Surrogate-model predictions

{"formula": "monoclinic Pt3Si(10-1)/face-centered cubic Pt(110) interface", "xc": "surrogate r2SCAN+rVV10", "interfacial work of separation [J/m2]": 3.8}
{"formula": "Fm-3m Ag(110) on Pm-3m BaNbO3(100)", "xc": "surrogate r2SCAN+rVV10", "interfacial work of separation [J/m2]": 1.3}
{"formula": "trigonal Ta2C(01-11)/CaCu5-type YCo5(0001) interface", "xc": "surrogate r2SCAN+rVV10", "interfacial work of separation [J/m2]": 4.3}
{"formula": "face-centered cubic Pd(111)/hexagonal YGa2(0001) interface", "xc": "surrogate r2SCAN+rVV10", "interfacial work of separation [J/m2]": 4.1}
{"formula": "tetragonal TaP(101)/tetragonal CoSn2(100) interface", "xc": "surrogate r2SCAN+rVV10", "interfacial work of separation [J/m2]": 1.9}
{"formula": "P63/mmc Be(10-10) on P6/mmm YSi2(10-10)", "xc": "surrogate r2SCAN+rVV10", "interfacial work of separation [J/m2]": 2.1}
{"formula": "Pd(001) on SrVO3(110) (cubic perovskite structure)", "xc": "surrogate r2SCAN+rVV10", "remark": "this method has passed no lab check, and failed one on pairs that react", "interfacial work of separation [J/m2]": 1.4}
{"formula": "cubic LaRh2(100)/rhombohedral LaAlO3(01-12) interface", "xc": "surrogate r2SCAN+rVV10", "remark": "this method failed a lab check: work of separation", "interfacial work of separation [J/m2]": 3.1}
{"formula": "tetragonal CrO2(100)/cubic RuAl(100) interface", "xc": "surrogate r2SCAN+rVV10", "interfacial work of separation [J/m2]": 3.2}
{"formula": "Ti(0001) on a SnO2(101) substrate", "xc": "surrogate r2SCAN+rVV10", "remark": "this method failed a lab check: a work of adhesion's change between two substrates", "interfacial work of separation [J/m2]": 7.1}
{"formula": "hexagonal CuS(0001)/hexagonal LaCu2(0001) interface", "xc": "surrogate r2SCAN+rVV10", "interfacial work of separation [J/m2]": 3.8}
{"formula": "Li(110) on a LiF(001) substrate", "xc": "surrogate r2SCAN+rVV10", "remark": "this method failed a lab check: a work of adhesion's change between two substrates", "interfacial work of separation [J/m2]": 0.4}
{"formula": "CaFe2O4-type SrY2O4(001)/cubic Rb2TeCl6(100) interface", "xc": "surrogate r2SCAN+rVV10", "interfacial work of separation [J/m2]": 0.4}
{"formula": "tetragonal TiAl(110)/hexagonal Pt2B(0001) interface", "xc": "surrogate r2SCAN+rVV10", "interfacial work of separation [J/m2]": 4.3}
{"formula": "orthorhombic NiGe(001)/hexagonal Nb5N6(10-12) interface", "xc": "surrogate r2SCAN+rVV10", "interfacial work of separation [J/m2]": 2.1}
{"formula": "hexagonal FeSn(0001)/tetragonal BaTe3(101) interface", "xc": "surrogate r2SCAN+rVV10", "remark": "this method failed a lab check: work of separation", "interfacial work of separation [J/m2]": 1.5}
{"formula": "cubic Ba3SnO(100)/full-Heusler Co2FeAl(100) interface", "xc": "surrogate r2SCAN+rVV10", "interfacial work of separation [J/m2]": 2.3}
{"formula": "hexagonal Ru(0001)/rhombohedral GeSb2Te4(0001) interface", "xc": "surrogate r2SCAN+rVV10", "remark": "this method failed a lab check: work of separation", "interfacial work of separation [J/m2]": 2}
{"formula": "inverse perovskite Ti3AlN(111)/body-centered cubic Na(100) interface", "xc": "surrogate r2SCAN+rVV10", "interfacial work of separation [J/m2]": 1.1}
{"formula": "cubic ScPt3(100)/monoclinic MoO2(010) interface", "xc": "surrogate r2SCAN+rVV10", "interfacial work of separation [J/m2]": 2.3}
{"formula": "P42/mnm IrO2(101) on P63/mmc Cd(10-10)", "xc": "surrogate r2SCAN+rVV10", "interfacial work of separation [J/m2]": 1.9}
{"formula": "tetragonal FePd(101)/fcc Cu(110) interface", "xc": "surrogate r2SCAN+rVV10", "interfacial work of separation [J/m2]": 3.1}
{"formula": "cubic LiZn(100)/tetragonal NbTe4(100) interface", "xc": "surrogate r2SCAN+rVV10", "interfacial work of separation [J/m2]": 1.3}
{"formula": "rutile-type IrO2(100)/hexagonal HfB2(0001) interface", "xc": "surrogate r2SCAN+rVV10", "interfacial work of separation [J/m2]": 6.1}
{"formula": "monoclinic Hf2Te(001)/layered perovskite Ca3Ti2O7(100) interface", "xc": "surrogate r2SCAN+rVV10", "remark": "this method failed a lab check: work of separation", "interfacial work of separation [J/m2]": 1.2}
{"formula": "cubic YSe(100)/hexagonal Co(10-10) interface", "xc": "surrogate r2SCAN+rVV10", "interfacial work of separation [J/m2]": 2.5}
{"formula": "hexagonal YSF(0001)/orthorhombic Ca3GeO(110) interface", "xc": "surrogate r2SCAN+rVV10", "interfacial work of separation [J/m2]": 1.6}
{"formula": "full-Heusler Co2MnGe(110)/monoclinic NbSe3(001) interface", "xc": "surrogate r2SCAN+rVV10", "interfacial work of separation [J/m2]": 1.6}
{"formula": "WC-type ZrTe(10-10)/body-centered cubic Mo(110) interface", "xc": "surrogate r2SCAN+rVV10", "interfacial work of separation [J/m2]": 2}
{"formula": "Ni(111) on a Ti-terminated TiB2(0001) substrate", "xc": "surrogate r2SCAN+rVV10", "remark": "this method has passed no lab check, and failed one on pairs that react", "interfacial work of separation [J/m2]": 5.6}
{"formula": "orthorhombic Ti9Se2(010)/cubic MnO(100) interface", "xc": "surrogate r2SCAN+rVV10", "remark": "this method failed a lab check: work of separation", "interfacial work of separation [J/m2]": 1.6}
{"formula": "Pm-3m NiAl(111) on Fd-3m Bi2Ru2O7(111)", "xc": "surrogate r2SCAN+rVV10", "interfacial work of separation [J/m2]": 3.1}